# Output of a DFT surrogate for real and hypothetical materials (not simulated directly)

| Crystal | Symmetry | Functional | Result |
|---|---|---|---|
| Pr3Ru8P8 | P4/mmm, no. 123 | ML-r2SCAN meta-GGA | Drude plasma energy ħΩ_p 3.4 eV |
| CsRb3ZrSe8 | Cm, no. 8 | ML-r2SCAN+rVV10 | effective mass of holes 2.5 m₀ |
| Al7ScV8O32 | I-4, no. 82 | ML-r2SCANh | estimated band gap Eg 4.0 eV |
| YPt2Rh3 | P6/mmm | ML-r2SCAN meta-GGA | Drude plasma energy ħΩ_p 5.4 eV |